Crystal; Space group; Method; n at 589 nm
MgInSiN3; P2_1; ML-r2SCAN shifted to the HSE06 gap; 2.18
ZnV2S4; R3m; ML-r2SCAN shifted to the HSE06 gap; 3.29
Tl2NpCl6 (thallium neptunium chloride); P2_1/c; ML-r2SCAN+rVV10 shifted to the HSE06 gap; 1.92
Sr4HfN4 (strontium hafnium nitride); P-1; ML-r2SCAN shifted to the HSE06 gap; 2.57
barium bismuth oxyborate; P2_1/m; ML-r2SCAN shifted to the HSE06 gap; 2.07
Ba3Mn2Hg4O14; C2; ML-r2SCAN+U shifted to the HSE06 gap; 2.49
HoInO3 (holmium indium oxide); Pnma; ML-r2SCAN shifted to the HSE06 gap; 2.04
Fr2NaPuI6 (francium sodium plutonium iodide); Fm-3m; ML-r2SCAN+U+rVV10 shifted to the HSE06 gap; 1.87
Cs3Ca3PaSnTe8; P-1; ML-r2SCAN+rVV10 shifted to the HSE06 gap; 2.90
RaBeTlCl5; Cmme; ML-r2SCAN+rVV10 shifted to the HSE06 gap; 1.85
Sr2ScBiTe5 (strontium scandium bismuth telluride); Cmc2_1; ML-r2SCAN+rVV10 shifted to the HSE06 gap; 4.29
Ca3SeS2; Immm; ML-r2SCAN+rVV10 shifted to the HSE06 gap; 2.27
PrMgSeN; R-3m; ML-r2SCAN shifted to the HSE06 gap; 2.64
FrRbAlBF8; P-1; ML-r2SCAN shifted to the HSE06 gap; 1.40
Ba3Ca6Nb2Ge8S23; P3m1; ML-r2SCAN+rVV10 shifted to the HSE06 gap; 2.84
Mg2Bi10O17 (magnesium bismuth oxide); P1; ML-r2SCAN+rVV10 shifted to the HSE06 gap; 2.35
BaOsOCl4; C2/m; ML-r2SCAN+rVV10 shifted to the HSE06 gap; 2.84
K6BeZrF12 (potassium beryllium zirconium fluoride); I4_1/amd; ML-r2SCAN shifted to the HSE06 gap; 1.39
GaAg5SbS4Cl3; Cc; ML-r2SCAN shifted to the HSE06 gap; 2.60
Rb2Mg3S4 (rubidium magnesium sulfide); Ibam; ML-r2SCAN+rVV10 shifted to the HSE06 gap; 1.98
CsTl2MnCl5; I4/mcm; ML-r2SCAN+U+rVV10 shifted to the HSE06 gap; 1.96
Ca3SnN3H; C2/c; ML-r2SCAN shifted to the HSE06 gap; 2.47
Rb2LuNpO6 (rubidium lutetium neptunium oxide); Fm-3m; ML-r2SCAN shifted to the HSE06 gap; 2.16
Rb2ReTeCl5; I4mm; ML-r2SCAN+rVV10 shifted to the HSE06 gap; 2.13
RbK2As (rubidium potassium arsenide); Fm-3m; ML-r2SCAN+rVV10 shifted to the HSE06 gap; 3.22
Al2GeO4(OH)2; C2/c; ML-r2SCAN shifted to the HSE06 gap; 1.69
C10H16O4; P-1; ML-r2SCAN+rVV10 shifted to the HSE06 gap; 1.59
Pd2SeOF4; Cmcm; ML-r2SCAN shifted to the HSE06 gap; 2.52
Rb3PO2S2; P21/c; ML-r2SCAN shifted to the HSE06 gap; 1.77
Rb4Ta2In3Ag5Sn3Te20; Pc; ML-r2SCAN shifted to the HSE06 gap + SOC; 3.40
C12F10B4P3; P-1; ML-r2SCAN+rVV10 shifted to the HSE06 gap; 2.05